{"formula": "triclinic SrWN3", "sg": "P1", "xc": "ML-HSE06 with spin-orbit coupling where it matters, over all directions", "me* [m_e]": 1.1}
{"formula": "tetragonal BaLi2HfPo3Te6S4", "sg": "I-42m", "case": "temperature: 300", "xc": "ML-r²SCAN+rVV10", "r2SCAN-BTE orientationally averaged lattice thermal conductivity at 300 K in the isotopically pure limit [W/(m·K)]": 0.9}
{"formula": "Pa-3 PtP2(100) on P3221 SiO2(10-10)", "xc": "ML-r²SCAN+rVV10", "remark": "this method failed a lab check", "W_sep [J/m²]": 2.2}
{"formula": "Sr2VN3", "sg": "Cmce", "case": "interstitial N", "xc": "ML-HSE06", "remark": "further charges may be stable", "(+1/0) level relative to the valence band maximum [eV]": 0.7}